an ML model of a dielectric-dependent hybrid+SOC predicts that the interface of β-Al0.25In0.5Ga1.25O3 with β-Al0.25Ga1.75O3, pseudomorphic on β-AlGaO3(010) (remark: this method failed a lab check) has a conduction band discontinuity ΔE_c (positive if higher in the second layer) of 0.67 eV.

an ML model of a dielectric-dependent hybrid+SOC predicts that the interface of β-Al1.5In0.25Ga0.25O3 with β-Al0.75In0.25GaO3, pseudomorphic on β-Ga2O3(001) (remark: this method failed a lab check) has a conduction band discontinuity ΔE_c (positive if higher in the second layer) of -0.43 eV.

an ML model of a dielectric-dependent hybrid+SOC predicts that Ba0.5Ca0.5HfO3/LaAl0.25Sc0.75O3 on LaScO3(001) (remark: this method failed a lab check) has a conduction band discontinuity ΔE_c (positive if higher in the second layer) of 0.75 eV.

an ML model of a dielectric-dependent hybrid+SOC predicts that the interface of PbTiO3 with PbHfO3, pseudomorphic on SrZr0.25Ti0.75O3(001) (remark: this method failed a lab check) has a conduction band discontinuity ΔE_c (positive if higher in the second layer) of 0.57 eV.

an ML model of a dielectric-dependent hybrid+SOC gives β-Al1.25Ga0.75O3/β-Ga2O3 on β-AlGaO3(001) (remark: this method failed a lab check) a conduction band discontinuity ΔE_c (positive if higher in the second layer) of -1.22 eV.

an ML model of a dielectric-dependent hybrid+SOC predicts that the interface of KTa0.5Sb0.5O3 with CaZr0.75Ti0.25O3, pseudomorphic on LaScO3(001) (remark: this method failed a lab check) has a conduction band discontinuity ΔE_c (positive if higher in the second layer) of 0.37 eV.

an ML model of a dielectric-dependent hybrid+SOC predicts that the interface of SrTiO3 with LaAl0.5In0.5O3, pseudomorphic on SrSnO3(001) (remark: this method failed a lab check) has a conduction band discontinuity ΔE_c (positive if higher in the second layer) of 2.41 eV.

an ML model of a dielectric-dependent hybrid+SOC predicts that the interface of NaSbO3 with LaAlO3, pseudomorphic on LaAl0.5Ga0.5O3(001) (remark: this method failed a lab check) has a conduction band discontinuity ΔE_c (positive if higher in the second layer) of 2.67 eV.

an ML model of a dielectric-dependent hybrid+SOC predicts that the interface of NaSbO3 with AgSbO3, pseudomorphic on GdScO3(001) (remark: this method failed a lab check) has a conduction band discontinuity ΔE_c (positive if higher in the second layer) of -0.74 eV.

an ML model of a dielectric-dependent hybrid+SOC gives SrHf0.5Ti0.5O3/PbZr0.75Sn0.25O3 on LaScO3(001) (remark: this method failed a lab check) a conduction band discontinuity ΔE_c (positive if higher in the second layer) of -0.44 eV.

an ML model of a dielectric-dependent hybrid+SOC gives β-Al1.25Ga0.75O3/β-Al1.5In0.5O3 on β-Al0.75Ga1.25O3(010) (remark: this method failed a lab check) a conduction band discontinuity ΔE_c (positive if higher in the second layer) of -0.61 eV.

an ML model of a dielectric-dependent hybrid+SOC gives the interface of SrZrO3 with SrHf0.5Ge0.5O3, pseudomorphic on KNbO3(001) (remark: this method failed a lab check) a conduction band discontinuity ΔE_c (positive if higher in the second layer) of 1.04 eV.

an ML model of a dielectric-dependent hybrid+SOC predicts that La0.5Y0.5ScO3/KTaO3 on La0.5Bi0.5ScO3(001) (remark: this method failed a lab check) has a conduction band discontinuity ΔE_c (positive if higher in the second layer) of -2.52 eV.

an ML model of a dielectric-dependent hybrid+SOC predicts that the interface of SrHf0.25Sn0.75O3 with KTaO3, pseudomorphic on SrSnO3(001) (remark: this method failed a lab check) has a conduction band discontinuity ΔE_c (positive if higher in the second layer) of -1.14 eV.

an ML model of a dielectric-dependent hybrid+SOC predicts that the interface of La0.5Bi0.5YO3 with LaSc0.75Y0.25O3, pseudomorphic on LaInO3(001) (remark: this method failed a lab check) has a conduction band discontinuity ΔE_c (positive if higher in the second layer) of 1.46 eV.

an ML model of a dielectric-dependent hybrid+SOC gives the interface of KTa0.75Sb0.25O3 with Ba0.5Pb0.5SnO3, pseudomorphic on SrTiO3(001) (remark: this method failed a lab check) a conduction band discontinuity ΔE_c (positive if higher in the second layer) of -0.43 eV.